Machine-learning estimates, not calculations

Calculations on the HgF₂(111)/Ca₄Bi₂O(001) interface with ML-r2SCAN+rVV10 yield a work of interfacial separation of 2.3 J m-2. With ML-r2SCAN+rVV10, we obtain for Fd-3m TiW(111) [bcc (111)] on P63/mcm Ti5Si3(0001) a work of interfacial separation of 5.1 J m-2. Calculations on the NbAs(101)/ZrTe₅(021) interface with ML-r2SCAN+rVV10 yield a work of interfacial separation of 1.5 J m-2. With ML-r2SCAN+rVV10, we obtain for the Ir₃Si(001)/Nb₃Ge(111) interface a work of interfacial separation of 5.1 J m-2. Calculations on the ScAl₃(110)/LaInO₃(001) interface with ML-r2SCAN+rVV10 (remark: this method failed a lab check: work of separation) yield a work of interfacial separation of 3 J m-2. Calculations on the Ti(101̄0)/GeSe(100) interface with ML-r2SCAN+rVV10 (remark: this method failed a lab check: work of separation) yield a work of interfacial separation of 2.9 J m-2. With ML-r2SCAN+rVV10, we obtain for Fd-3m LiZn(111) on R-3 SbI3(0001) (remark: this method failed a lab check: work of separation) a work of interfacial separation of 1.2 J m-2. With ML-r2SCAN+rVV10, we obtain for the YOF(011̄2)/ε-GaSe(0001) interface a work of interfacial separation of 0.4 J m-2.